{"compound": "Ba2CaO2I2", "space_group": "I4/mmm", "system": "(100) surface, from the bulk band edges", "method": "ML-HSE06", "ionization energy [eV]": 5.15}
{"compound": "Rh15Ir8Sn5", "space_group": "R-3m, no. 166", "method": "ML-r2SCAN", "bulk modulus [GPa]": 262}